These calculated values have been blurred a little, so none is exact

Within approximate r2SCAN, Al in interstitial configuration in charge state +1 in HfO2 in Pca21 (polar orthorhombic) is found to have an energy barrier for diffusion (excluding formation) (along [0 0 1]) of 2.4 eV.